# Estimates from a network trained on simulations for materials that may not exist (not simulated directly)

At the ML-r²SCAN level, Sr6CoRu (space group R-3) shows an atomisation energy per atom of 2.55 eV atom⁻¹.
According to ML-r²SCAN, Cu$_2$Au$_7$Si$_3$ (space group Immm) has an atomisation energy per atom of 3.76 eV atom⁻¹.
At the ML-r²SCAN+rVV10 level, Nb$_2$TeS$_2$ (space group Cmcm) shows an atomisation energy per atom of 5.47 eV atom⁻¹.
At the ML-r²SCAN level, Pb$_2$Ta$_3$Hf$_4$C$_6$ (space group Imm2) shows an atomisation energy per atom of 7.37 eV atom⁻¹.
At the ML-r²SCAN level, Ni$_4$Ti$_8$CaSr$_3$N$_{16}$ (space group Cm) shows an atomisation energy per atom of 5.65 eV atom⁻¹.
According to ML-r²SCAN+rVV10, CdZn$_2$Y$_3$Cs$_3$S$_9$ (space group Cc) has an atomisation energy per atom of 4.39 eV atom⁻¹.
At the ML-r²SCAN level, LaCu5Ga8 (space group I-4) shows an atomisation energy per atom of 3.48 eV atom⁻¹.
According to ML-r²SCAN, GaAlV$_4$N$_2$ (space group P$\bar{6}$m2) has an atomisation energy per atom of 5.22 eV atom⁻¹.